Machine-learning estimates, not calculations

{"formula": "c-boron nitride", "case": "Sb–vacancy complex (Sb(B)–V(B))", "xc": "estimated HSE06", "remark": "shallow levels aren't counted", "(-1/-2) charge transition level above the VBM [eV]": 5.34}